Machine-learning estimates, not calculations

compound & method & remark & interfacial work of separation [J m-2] \\
\hline
Pm-3m TbZn (110)/P6/mmm TiB$_{2}$ (10-12) stack & estimated r2SCAN+rVV10 & - & 3.17 \\
P4/mmm MnIr (110)/Pm-3m BaSnO$_{3}$ (100) stack & estimated r2SCAN+rVV10 & this method failed a lab check: work of separation & 2.38 \\
Pm-3m NdHg (100)/Cmce CoGe$_{2}$ (201) stack & estimated r2SCAN+rVV10 & - & 2.77 \\
R-3m NaN$_{3}$ (01-12)/P6$_{3}$/mmc Mg$_{3}$BN$_{3}$ (10-12) stack & estimated r2SCAN+rVV10 & - & 0.68 \\
R-3m B13C2(0001) on P6/mmm BaAg5(0001) & estimated r2SCAN+rVV10 & - & 2.45 \\
C2/m Sr$_{2}$Ru$_{3}$O$_{10}$ (100)/Im-3m Ta (110) stack & estimated r2SCAN+rVV10 & - & 4.1 \\
Fm-3m Rh$_{2}$P (111)/P6$_{3}$/mmc Ti$_{3}$Al (0001) stack & estimated r2SCAN+rVV10 & - & 3.96 \\
Pm-3m PrCd(111) on P6/mmm YSi2(10-11) & estimated r2SCAN+rVV10 & - & 1.98 \\
Pm-3n Nb$_{3}$Pt (110)/P-6m2 WC (11-20) stack & estimated r2SCAN+rVV10 & - & 5.14 \\
I4/mmm Mn$_{2}$Au (001)/P6$_{3}$/m Nb$_{3}$Te$_{4}$ (10-10) stack & estimated r2SCAN+rVV10 & - & 1.86 \\
Pm-3m TbHg(111) on Pm-3m ZrRu(110) & estimated r2SCAN+rVV10 & - & 2.96 \\
Fm-3m ThP(100) on P63/mmc AuSn(10-10) & estimated r2SCAN+rVV10 & - & 1.39 \\
P6$_{3}$/mmc NiSb (10-11)/P6$_{3}$/mmc Tb (0001) stack & estimated r2SCAN+rVV10 & - & 3.46 \\
F-43m ZnS(110) on I-42d ZnGeP2(110) & estimated r2SCAN+rVV10 & - & 1.55 \\
Fddd Sc$_{2}$S$_{3}$ (001)/I-42d CuAlS$_{2}$ (110) stack & estimated r2SCAN+rVV10 & - & 1.31 \\
NiAl (110) deposited on rock salt-structured ZrC (110) & estimated r2SCAN+rVV10 & this method has passed no lab check, and failed one on pairs that react & 3.51 \\
Fm-3m KF (100)/Cc Ga$_{2}$Se$_{3}$ (010) stack & estimated r2SCAN+rVV10 & - & 0.41 \\
P2$_{1}$3 RuSi (110)/P2$_{1}$3 OsSi (110) stack & estimated r2SCAN+rVV10 & - & 5.67 \\
Fm-3m Ag (111)/Fm-3m ScSb (100) stack & estimated r2SCAN+rVV10 & - & 1.33 \\
Fm-3m ErSb (100)/F-43m AlSb (100) stack & estimated r2SCAN+rVV10 & this method failed a lab check: work of separation & 1.2 \\
Fd-3m TiW (110) [bcc (110)]/P6$_{3}$/mmc Co (10-11) stack & estimated r2SCAN+rVV10 & - & 5.35 \\
R-3m LiPb(11-20) on I-42d CuAlS2(101) & estimated r2SCAN+rVV10 & this method failed a lab check: work of separation & 0.84 \\
Pm-3m Na$_{3}$OCl (100)/I-42d AgGaSe$_{2}$ (101) stack & estimated r2SCAN+rVV10 & - & 0.65 \\
P63/mmc Er(10-10) on P42/mnm IrO2(101) & estimated r2SCAN+rVV10 & - & 5.9 \\